At the ML-r²SCAN+rVV10 level, monolayer α-In2Se3 (tetrahedral In down) on VTe2 shows an unrelaxed work of separation W_sep of 0.2 J/m^2.